Estimates, from a fitted model

compound | ML-estimated bandgap [electron volts]
Fe4P12Sr is 0.23
rubidium cesium bromide Rb₀.₁Cs₀.₉Br is 6.91
Cu₁.₀₉Ag₀.₉₁ZnSnSe₄ is 1.00
AsH₄MnBr₃ is 3.73
Sb2Se0.8S2.2 is 1.46
potassium platinum chloride K₃PtCl₅ is 2.24
R3c Ag₃As₀.₁₂Sb₀.₈₈S₃ is 1.96
Ti₀.₅Ge₀.₅O₂ is 3.48